monoclinic Sr$_2$MnGa$_5$SeBrO$_{12}$ (C2/c, monoclinic) by ML-r2SCAN → effective mass of holes 18.6 m_0
trigonal CaPtTeO$_6$ (P312, trigonal) by ML-r2SCAN → effective mass of holes 4.5 m_0
monoclinic RbNi$_2$CoO$_6$ (C2/m, monoclinic) by ML-r²SCAN+U → effective mass of holes 4.2 m_0
monoclinic Y$_8$Sc$_{23}$RuO$_{48}$ (P2, monoclinic) by ML-r2SCAN → effective mass of holes 31.8 m_0
tetragonal RbCaCl$_2$F (P4/mmm, tetragonal) by ML-r²SCAN+rVV10 → effective mass of holes 2.37 m_0
RuAg2F6 (No. 2) by ML-r²SCAN+U+rVV10 → effective mass of holes 7.0 m_0
BaCaCo4Sb4O16 (P1) by ML-r²SCAN+U → effective mass of holes 12.6 m_0
monoclinic Ca$_2$MnO$_3$(PO$_4$) (Cm, monoclinic) by ML-r²SCAN+U → effective mass of holes 7.6 m_0